Machine-learning estimates for known or invented materials.

ML-r²SCAN with HSE06 band edges run on IrSi/β-Ga2O3 (001) interface (remark: this method failed a lab check) finished: electron barrier = 0.49 eV
ML-r²SCAN with HSE06 band edges run on RhAs on GaP(001) (remark: this method failed a lab check) finished: electron barrier = 1.30 eV
ML-r²SCAN with HSE06 band edges run on PdAs2/c-BN (001) interface (remark: this method failed a lab check) finished: electron barrier = 3.28 eV
ML-r²SCAN with HSE06 band edges run on TiSb2/Si (001) interface, with S segregated at the interface (remark: this method failed a lab check) finished: electron barrier = 0.34 eV
ML-r²SCAN with HSE06 band edges run on Pt7Cu/Ge (110) interface (remark: this method failed a lab check) finished: electron barrier = 0.65 eV
ML-r²SCAN with HSE06 band edges run on VP4 on Si(111), with segregated Ag (remark: this method failed a lab check) finished: electron barrier = 0.46 eV
ML-r²SCAN with HSE06 band edges run on MoIr/InAs (110) interface (remark: this method failed a lab check) finished: electron barrier = -0.51 eV
ML-r²SCAN with HSE06 band edges run on VCo2Ga/InAlAs2 (110) interface (remark: this method failed a lab check) finished: electron barrier = 0.37 eV
ML-r²SCAN with HSE06 band edges run on ScRh3 on diamond(001) (remark: this method failed a lab check) finished: electron barrier = 4.19 eV
ML-r²SCAN with HSE06 band edges run on VN/c-BN (001) interface (remark: this method failed a lab check) finished: electron barrier = 3.66 eV
ML-r²SCAN with HSE06 band edges run on NbCo2 on InP(001) (remark: this method failed a lab check) finished: electron barrier = 0.35 eV
ML-r²SCAN with HSE06 band edges run on Rh/β-Ga2O3 (100) interface (remark: this method failed a lab check) finished: electron barrier = 0.70 eV
ML-r²SCAN with HSE06 band edges run on VIr/β-Ga2O3 (100) interface (remark: this method failed a lab check) finished: electron barrier = 0.41 eV
ML-r²SCAN with HSE06 band edges run on Pd2B on BeTe(001) (remark: this method failed a lab check) finished: electron barrier = 1.79 eV
ML-r²SCAN with HSE06 band edges run on OsO2 on Ge(001) (remark: this method failed a lab check) finished: electron barrier = 0.47 eV
ML-r²SCAN with HSE06 band edges run on LaTe/H-terminated diamond (001) interface (remark: this method failed a lab check) finished: electron barrier = 4.26 eV